Calculated results with some random noise added

approximate HSE06 run on monoclinic HfO2, one N atom in place of a host O atom next to the Al_Hf substitutional defect (remark: Al_Hf–N_O(+4) has rearranged away from the named sites) finished: energy of the +4/+3 transition above the valence band top = 0.69 eV